According to ML-r2SCAN+rVV10, GdRbS₂ (R3̄m, No. 166) has a valence-band hole effective mass of 1.07 m0.

At the ML-DFT (r2SCAN) level, TiScYCaO₆ (Pc, No. 7) shows a valence-band hole effective mass of 4.0 m0.

According to an ML model of a calculation of effective masses (r2SCAN on HSE06's structure, without spin-orbit coupling), Sn₂Sc₂Se₇ (P4₁2₁2, No. 92) has a mean hole effective mass mh* of 1.28 m0.

At the ML-r2SCAN+rVV10 level, C₆H₂₄B₂CrN₂ (C2/c, No. 15) shows a valence-band hole effective mass of 36 m0.

At the ML-r2SCAN+U level, Fe₄Sr₃Te₆O₂₄ (P1̄, No. 2) shows a valence-band hole effective mass of 22.7 m0.

According to ML-DFT (r2SCAN), K3TcO2(CN)4 (P-1) has a valence-band hole effective mass of 27.5 m0.

According to ML-DFT (r2SCAN), CsAl6O2N5 (I-42m) has a valence-band hole effective mass of 2.19 m0.

According to ML-DFT (r2SCAN), Rb3AcTa2O8 (Cm) has a valence-band hole effective mass of 7.1 m0.

At the ML-DFT (r2SCAN) level, LiGe (P2₁/c, No. 14) shows a valence-band hole effective mass of 0.293 m0.

According to ML-DFT (r2SCAN), ZnMg₃O₄ (R3̄m, No. 166) has a valence-band hole effective mass of 2.31 m0.

At the ML-DFT (r2SCAN) level, C15H12N2O3 (Pc) shows a valence-band hole effective mass of 8.6 m0.

At the ML-r2SCAN+rVV10 level, Ba(SCN)Cl·H₂O (Pnma, No. 62) shows a valence-band hole effective mass of 3.8 m0.

According to ML-HSE06 + spin-orbit coupling, scandium orthotantalate (C2/m, No. 12) has a valence-band hole effective mass of 4.3 m0.

At the ML-DFT (r2SCAN) level, Na2SrOs2O7 (I4/mmm) shows a valence-band hole effective mass of 1.83 m0.

According to ML-DFT (r2SCAN), Ag₂Nb₄O₁₉S₄ (P2₁, No. 4) has a valence-band hole effective mass of 11.3 m0.

At the ML-r2SCAN+rVV10 level, RbI·2H2O (P21/c) shows a valence-band hole effective mass of 6.4 m0.

According to ML-r2SCAN+rVV10, Ag₃Rb₂KAs₂ (R3̄m, No. 166) has a valence-band hole effective mass of 0.91 m0.

At the ML-DFT (r2SCAN) level, ScSrCsF₆ (Imma, No. 74) shows a valence-band hole effective mass of 11.1 m0.

At the ML-r2SCAN+U+rVV10 level, Cs3NiI7 (P4/mbm) shows a valence-band hole effective mass of 1.46 m0.

At the ML-DFT (r2SCAN) level, W₃ScMg₃N₉ (C2/c, No. 15) shows a valence-band hole effective mass of 1.74 m0.

According to ML-DFT (r2SCAN), Sn₄Ga₃AlTe₁₀ (Pna2₁, No. 33) has a valence-band hole effective mass of 0.76 m0.

According to ML-r2SCAN+U, Ag₂VO₈P₂ (P2₁/c, No. 14) has a valence-band hole effective mass of 9.0 m0.

According to ML-DFT (r2SCAN), CaBeBrF3 (P3m1) has a valence-band hole effective mass of 2.25 m0.

According to ML-r2SCAN+U, RbSn2VF8 (P-1) has a valence-band hole effective mass of 9.8 m0.